Estimated by a model fitted to DFT

## I4/mcm Zr2Ni(110)/Pm-3m NbRh3(111) interface
ML-r2SCAN+rVV10 results
work of separation: 4.94 J/m²

## Fm-3m CoSi2(110) on R-3c TeO3(01-12)
ML-r2SCAN+rVV10 results
remark: this method failed a lab check: work of separation
work of separation: 4.36 J/m²

## P4_2/nmc ZrO2(100)/Fm-3m PbSe(110) interface
ML-r2SCAN+rVV10 results
work of separation: 0.72 J/m²

## P4/nmm TaMoN(001) on P-62m CaP(10-10)
ML-r2SCAN+rVV10 results
remark: this method failed a lab check: work of separation
work of separation: 1.44 J/m²

## Cmcm BaPd(010)/I4/mmm Ca4As2O(001) interface
ML-r2SCAN+rVV10 results
remark: this method failed a lab check: work of separation
work of separation: 0.98 J/m²

## Fm-3m BaS(100) on Fm-3m NaF(100)
ML-r2SCAN+rVV10 results
work of separation: 0.39 J/m²

## I4/mmm TiGa3(001)/Pm-3m RuAl(111) interface
ML-r2SCAN+rVV10 results
work of separation: 4.72 J/m²

## Pm-3m LaPd3(111) on Fm-3m Th(111)
ML-r2SCAN+rVV10 results
work of separation: 2.67 J/m²

## Tl(0001) on Y-ended YB2(0001)
ML-r2SCAN+rVV10 results
remark: this method has passed no lab check, and failed one on pairs that react
work of separation: 1.6 J/m²

## Pm-3n W(110)/F-43m HoNiSb(110) interface
ML-r2SCAN+rVV10 results
remark: this method failed a lab check: work of separation
work of separation: 3.24 J/m²

## Ima2 Ca2Al2O5(010)/R-3c Ga2O3(01-12) interface
ML-r2SCAN+rVV10 results
work of separation: 2.02 J/m²

## Ir(001) on MoN(10−10)
ML-r2SCAN+rVV10 results
remark: this method has passed no lab check, and failed one on pairs that react
work of separation: 3.82 J/m²